# Predictions of a model fitted to DFT for possibly hypothetical materials (not simulated directly)

Formula  Symmetry  Case  Functional  Volumetric heat capacity at constant volume [MJ/(m³ K)]
SrMn2CuSn4O8  Imm2, orthorhombic  300 K  ML-r2SCAN+rVV10  2.3
KNaV2Mo2O12  P1, triclinic  300 K  ML-r2SCAN+rVV10  2.3
Rb3LaZnTe2O10  P1, triclinic  300 K  ML-r²SCAN  2.2
Sr5Pb4O9  Cm, monoclinic  300 K  ML-r2SCAN+U  2.0